## InAs$_{0.25}$P$_{0.75}$/In$_{0.75}$Ga$_{0.25}$As$_{0.875}$P$_{0.125}$ heterojunction grown on GaAs(001)
ML-HSE06 with spin–orbit coupling results
remark: this method failed a lab check
conduction-band edge of In$_{0.75}$Ga$_{0.25}$As$_{0.875}$P$_{0.125}$ above that of InAs$_{0.25}$P$_{0.75}$: -0.20 eV

## In$_{0.5}$Ga$_{0.5}$As$_{0.75}$P$_{0.25}$/Al$_{0.1875}$Ga$_{0.8125}$As$_{0.5625}$Sb$_{0.4375}$ heterojunction grown on InP(001)
ML-HSE06 with spin–orbit coupling results
remark: this method failed a lab check
conduction-band edge of Al$_{0.1875}$Ga$_{0.8125}$As$_{0.5625}$Sb$_{0.4375}$ above that of In$_{0.5}$Ga$_{0.5}$As$_{0.75}$P$_{0.25}$: 0.45 eV

## Si$_{0.78125}$Ge$_{0.21875}$/Ge$_{0.9375}$Sn$_{0.0625}$ heterojunction grown on Si$_{0.25}$Ge$_{0.75}$(001)
ML-HSE06 with spin–orbit coupling results
remark: this method failed a lab check
conduction-band edge of Ge$_{0.9375}$Sn$_{0.0625}$ above that of Si$_{0.78125}$Ge$_{0.21875}$: 0.52 eV

## In$_{0.125}$Al$_{0.6875}$Ga$_{0.1875}$As/Si$_{0.75}$Ge$_{0.25}$ heterojunction grown on Si$_{0.5}$Ge$_{0.5}$(001)
ML-HSE06 with spin–orbit coupling results
remark: this method failed a lab check
conduction-band edge of Si$_{0.75}$Ge$_{0.25}$ above that of In$_{0.125}$Al$_{0.6875}$Ga$_{0.1875}$As: -0.39 eV

## In$_{0.75}$Al$_{0.25}$As/In$_{0.4375}$Al$_{0.125}$Ga$_{0.4375}$As heterojunction grown on In$_{0.875}$Al$_{0.125}$As(001)
ML-HSE06 with spin–orbit coupling results
remark: this method failed a lab check
conduction-band edge of In$_{0.4375}$Al$_{0.125}$Ga$_{0.4375}$As above that of In$_{0.75}$Al$_{0.25}$As: -0.07 eV

## In$_{0.3125}$Ga$_{0.6875}$Sb/GaAs$_{0.125}$Sb$_{0.875}$ heterojunction grown on InP$_{0.8125}$Sb$_{0.1875}$(001)
ML-HSE06 with spin–orbit coupling results
remark: this method failed a lab check
conduction-band edge of GaAs$_{0.125}$Sb$_{0.875}$ above that of In$_{0.3125}$Ga$_{0.6875}$Sb: -0.02 eV

## Si$_{0.53125}$Ge$_{0.46875}$/Ge heterojunction grown on Si$_{0.75}$Ge$_{0.25}$(001)
ML-HSE06 with spin–orbit coupling results
remark: this method failed a lab check
conduction-band edge of Ge above that of Si$_{0.53125}$Ge$_{0.46875}$: 0.22 eV

## ZnS$_{0.6875}$Te$_{0.3125}$/GaAs heterojunction grown on Hg$_{0.125}$Mg$_{0.875}$S(001)
ML-HSE06 with spin–orbit coupling results
remark: this method failed a lab check
conduction-band edge of GaAs above that of ZnS$_{0.6875}$Te$_{0.3125}$: -0.19 eV

## GaAs$_{0.875}$P$_{0.125}$/Al$_{0.75}$Ga$_{0.25}$As heterojunction grown on In$_{0.25}$Ga$_{0.75}$P(001)
ML-HSE06 with spin–orbit coupling results
remark: this method failed a lab check
conduction-band edge of Al$_{0.75}$Ga$_{0.25}$As above that of GaAs$_{0.875}$P$_{0.125}$: -0.13 eV

## Si0.0625Ge0.84375Sn0.09375/Hg0.25Mg0.75S on GaAs(001)
ML-HSE06 with spin–orbit coupling results
remark: this method failed a lab check
conduction-band edge of Hg$_{0.25}$Mg$_{0.75}$S above that of Si$_{0.0625}$Ge$_{0.84375}$Sn$_{0.09375}$: -0.14 eV

## Si$_{0.21875}$Ge$_{0.78125}$/Si$_{0.90625}$Ge$_{0.09375}$ heterojunction grown on Si$_{0.75}$Ge$_{0.25}$(001)
ML-HSE06 with spin–orbit coupling results
remark: this method failed a lab check
conduction-band edge of Si$_{0.90625}$Ge$_{0.09375}$ above that of Si$_{0.21875}$Ge$_{0.78125}$: -0.37 eV

## In$_{0.625}$Ga$_{0.375}$As$_{0.9375}$P$_{0.0625}$/In$_{0.625}$Ga$_{0.375}$As heterojunction grown on ZnS$_{0.0625}$Te$_{0.9375}$(001)
ML-HSE06 with spin–orbit coupling results
remark: this method failed a lab check
conduction-band edge of In$_{0.625}$Ga$_{0.375}$As above that of In$_{0.625}$Ga$_{0.375}$As$_{0.9375}$P$_{0.0625}$: -0.02 eV

## CdSe$_{0.0625}$Te$_{0.9375}$/Hg$_{0.5625}$Mg$_{0.4375}$Te heterojunction grown on CdTe(001)
ML-HSE06 with spin–orbit coupling results
remark: this method failed a lab check
conduction-band edge of Hg$_{0.5625}$Mg$_{0.4375}$Te above that of CdSe$_{0.0625}$Te$_{0.9375}$: -0.21 eV

## InAs/In0.9375Al0.0625As0.25P0.75 on In0.75Al0.25As(001)
ML-HSE06 with spin–orbit coupling results
remark: this method failed a lab check
conduction-band edge of In$_{0.9375}$Al$_{0.0625}$As$_{0.25}$P$_{0.75}$ above that of InAs: 0.44 eV

## Zn$_{0.375}$Cd$_{0.625}$S$_{0.0625}$Se$_{0.9375}$/Al$_{0.5}$Ga$_{0.5}$Sb heterojunction grown on GaSb(001)
ML-HSE06 with spin–orbit coupling results
remark: this method failed a lab check
conduction-band edge of Al$_{0.5}$Ga$_{0.5}$Sb above that of Zn$_{0.375}$Cd$_{0.625}$S$_{0.0625}$Se$_{0.9375}$: 0.97 eV

## InP/Hg$_{0.5625}$Zn$_{0.4375}$Se heterojunction grown on In$_{0.5}$Al$_{0.5}$As(001)
ML-HSE06 with spin–orbit coupling results
remark: this method failed a lab check
conduction-band edge of Hg$_{0.5625}$Zn$_{0.4375}$Se above that of InP: -0.72 eV

## GaP/Al$_{0.1875}$Ga$_{0.8125}$P$_{0.875}$Sb$_{0.125}$ heterojunction grown on Al$_{0.1875}$Ga$_{0.8125}$P(001)
ML-HSE06 with spin–orbit coupling results
remark: this method failed a lab check
conduction-band edge of Al$_{0.1875}$Ga$_{0.8125}$P$_{0.875}$Sb$_{0.125}$ above that of GaP: -0.19 eV

## In$_{0.125}$Al$_{0.6875}$Ga$_{0.1875}$N/AlN heterojunction grown on GaN(10$\bar{1}$0)
ML-HSE06 with spin–orbit coupling results
remark: this method failed a lab check
conduction-band edge of AlN above that of In$_{0.125}$Al$_{0.6875}$Ga$_{0.1875}$N: 0.89 eV

## Si$_{0.15625}$Ge$_{0.84375}$/Si heterojunction grown on Si$_{0.40625}$Ge$_{0.59375}$(001)
ML-HSE06 with spin–orbit coupling results
remark: this method failed a lab check
conduction-band edge of Si above that of Si$_{0.15625}$Ge$_{0.84375}$: -0.70 eV

## GaAs$_{0.875}$P$_{0.125}$/In$_{0.25}$Al$_{0.75}$As heterojunction grown on InP(001)
ML-HSE06 with spin–orbit coupling results
remark: this method failed a lab check
conduction-band edge of In$_{0.25}$Al$_{0.75}$As above that of GaAs$_{0.875}$P$_{0.125}$: 0.52 eV

## Ge/In$_{0.4375}$Al$_{0.5625}$As heterojunction grown on GaAs$_{0.75}$Sb$_{0.25}$(001)
ML-HSE06 with spin–orbit coupling results
remark: this method failed a lab check
conduction-band edge of In$_{0.4375}$Al$_{0.5625}$As above that of Ge: 0.32 eV

## Si$_{0.5625}$Ge$_{0.4375}$/AlN heterojunction grown on Si$_{0.5625}$Ge$_{0.4375}$(001)
ML-HSE06 with spin–orbit coupling results
remark: this method failed a lab check
conduction-band edge of AlN above that of Si$_{0.5625}$Ge$_{0.4375}$: 0.88 eV

## In$_{0.125}$Ga$_{0.875}$Sb/In$_{0.3125}$Al$_{0.625}$Ga$_{0.0625}$Sb heterojunction grown on In$_{0.25}$Ga$_{0.75}$As(001)
ML-HSE06 with spin–orbit coupling results
remark: this method failed a lab check
conduction-band edge of In$_{0.3125}$Al$_{0.625}$Ga$_{0.0625}$Sb above that of In$_{0.125}$Ga$_{0.875}$Sb: -0.06 eV

## In$_{0.25}$Ga$_{0.75}$As$_{0.6875}$Sb$_{0.3125}$/In$_{0.125}$Ga$_{0.875}$As heterojunction grown on In$_{0.25}$Ga$_{0.75}$As(001)
ML-HSE06 with spin–orbit coupling results
remark: this method failed a lab check
conduction-band edge of In$_{0.125}$Ga$_{0.875}$As above that of In$_{0.25}$Ga$_{0.75}$As$_{0.6875}$Sb$_{0.3125}$: -0.06 eV